YCu5 contact on Si(001)
functional: ML-r2SCAN with HSE06 band edges
remark: this method failed a lab check
Φ_Bn: 0.22 eV